Neural-network predictions for known or invented materials:

| crystal | space group | theory | static dielectric constant ε$_{0}$ |
|---|---|---|---|
| GaMnSm$_{3}$O$_{7}$ | P6$_{3}$ | ML-r2SCAN and HSE06 | 17 |
| FrRhS$_{2}$O$_{8}$ | P$\bar{1}$ | ML-r2SCAN and HSE06 | 6.2 |
| WAlBiO$_{6}$ | P2$_{1}$ | ML-r2SCANh | 26 |
| MnAsO$_{4}$ | Pnma | ML-r2SCAN+U and HSE06 | 9 |
| Cr$_{2}$NbTaMg$_{4}$O$_{12}$ | P$\bar{1}$ | ML-r2SCAN+U and HSE06 | 23 |
| TiMgDy$_{2}$O$_{6}$ | P2$_{1}$/c | ML-HSE06 | 23 |
| TlPF6 | Pa-3 | ML-r2SCAN and r2SCAN+rVV10 | 9 |
| Nb$_{2}$Ra$_{4}$TeO$_{12}$ | R3m | ML-r2SCAN | 31 |
| pyroxene NiCaGe$_{2}$O$_{6}$ | - | ML-r2SCAN+U and HSE06 | 9 |
| Sn$_{3}$Ni$_{2}$O$_{8}$ | C2/m | ML-r2SCAN+U and HSE06 | 9 |
| MnCa$_{2}$F$_{6}$ | P4$_{2}$/mnm | ML-r2SCAN+U, with HSE06's ε∞ | 6.5 |
| Ra$_{6}$GeO$_{8}$ | P3$_{1}$ | ML-r2SCAN | 18 |